Estimates for ideal, clean interfaces

fcc Ac(100) with a δ-Ni2Si(100) overlayer; ML-r2SCAN+rVV10; ideal work of separation 3 J/m2
cubic NaCl(100) with an orthorhombic GeF2(100) overlayer; ML-r2SCAN+rVV10; ideal work of separation 0.2 J/m2